Predictions of a model fitted to DFT for possibly hypothetical materials (not first-principles results).

[ML-r²SCAN+rVV10] Re(0001)/CaTiO3(001) (orthorhombic perovskite type) (remark: this method failed a lab check): work of separation (WoS) = 1.49 J/m²
[ML-r²SCAN+rVV10] AgMg(110)/LaB6(111) (calcium hexaboride type) (remark: this method failed a lab check): work of separation (WoS) = 1.37 J/m²
[ML-r²SCAN+rVV10] Ni(001)/PtSi(210) (MnP type) (remark: this method failed a lab check): work of separation (WoS) = 3.56 J/m²
[ML-r²SCAN+rVV10] Fe(110)/CeO2(111) (fluorite type) (remark: this method failed a lab check): work of separation (WoS) = 2.23 J/m²
[ML-r²SCAN+rVV10] Na(110)/Sr-terminated SrHfO3(101) (orthorhombic perovskite type) (remark: this method failed a lab check): work of separation (WoS) = 0.57 J/m²
[ML-r²SCAN+rVV10] Pb(001)/Hf-terminated HfB2(0001) (aluminium diboride type) (remark: this method failed a lab check): work of separation (WoS) = 2.52 J/m²
[ML-r²SCAN+rVV10] Cr(110)/Al-terminated Ti2AlN(0001) (211 MAX type) (remark: this method failed a lab check): work of separation (WoS) = 3.65 J/m²
[ML-r²SCAN+rVV10] K(110)/CaWO4(112) (scheelite type) (remark: this method failed a lab check): work of separation (WoS) = 0.53 J/m²